* InGa3Se5 (P1, #1): ML-DFT-r2SCAN static permittivity 17.7
* BeHg6 (R-3, #148): ML-DFT-r2SCAN bulk modulus 29.6 GPa
* YAl3(BO3)4 (P3_121, #152): ML-DFT-HSE06 predicted band gap 7.52 eV
* 71.8SiO2·14.7Sc2O3·10.9Y2O3·2.6Ta2O5 glass: ML-DFT-r2SCAN (remark: a learned potential made the glass) formation energy -3.23 eV/atom
* amorphous As46Se32Te22: ML-r²SCAN+rVV10 (remark: a learned potential made the glass) density 4.83 g/cm³
* Ba7In10 (R-3m), (0001) surface: an ML model of the study of adsorption in HSE06 (starting from r²SCAN's structures) adsorption energy of H by HSE06 -0.26 eV
* Li2ScIO6 (R3, #146), Sc-site Mg: ML-r²SCAN with HSE06 band edges (remark: further charges may be stable) transition level above valence band (0/-1) 1.37 eV
* roterbärite (BiCuPdSe3), Cu-site Mg: ML-DD-RSH-CAM (remark: further charges may be stable) transition level above valence band (+1/0) 0.98 eV
* Cs2RbScF6 (Fm-3m, #225): ML-DFT-r2SCAN predicted band gap 7.57 eV
* RbPd3Ga2 (100) (Pnma, #62): ML-DFT-r2SCAN work function 2.51 eV
* In0.125Ga0.875As0.6875P0.3125/In0.25Al0.75As on GaAs0.375P0.625(001): ML-HSE06 with spin–orbit coupling (remark: this method failed a lab check) hole barrier from the first layer into the second 0.20 eV
* thallium in aluminum at 900 K: ML-DFT-r2SCAN free energy of segregation to grain boundaries -0.73 eV
* Tl5In3Ga2H6S10F4 (P-1, #2): ML-r²SCAN+rVV10 predicted band gap 2.32 eV
* PrInH6 (R-3c, #167): ML-DFT-r2SCAN energy of formation -0.20 eV per atom
* Gd2Zr2N3 (C2/m, #12), neutral N vacancy, in the nitrogen-rich limit: ML-DFT-r2SCAN defect formation energy 4.34 eV
* Bi2S3 (Pnma, #62), Bi-site Ti: ML-DFT-HSE06 (remark: further charges may be stable) transition level above valence band (0/-1) 1.74 eV
* La6Sn3P2Bi2 (P-62m, #189): ML-DFT-r2SCAN predicted band gap 0.00 eV
* Sr4Ca6(O2)(PO4)6 (P-3, #147): ML-DFT-r2SCAN shear modulus 43.4 GPa
* LiNiNbO4 (P4122): ML-r²SCAN+U+rVV10 shear modulus 58 GPa
* La19Bi6P6Pt23Au4 (P2_1/c, #14): ML-DFT-r2SCAN plasma frequency 1.79 eV
* Sc3Si5/aluminum arsenide (110) Schottky junction: ML-r²SCAN with HSE06 band edges (remark: this method failed a lab check) electron barrier 0.72 eV
* BaAu4Si2 (Cmmm): ML-DFT-r2SCAN plasma frequency 5.45 eV
* Hf0.45La0.28Mg0.27O1.407N0.122 glass: ML-r²SCAN+rVV10 (remark: a learned potential made the glass) Young's modulus 115 GPa
* Li2MnCuSb4 (I-4m2), (100) surface: ML-RPBE adsorption energy of O by RPBE 0.04 eV